Surrogate-model predictions

formula, theory, W_sep [J/m²]
Pm-3m TiTc(110) on P42/mnm RuO2(110), estimated r2SCAN+rVV10, 4.49
F-43m BN(110) on Fd-3m Ca2Ta2O7(110), estimated r2SCAN+rVV10, 1.05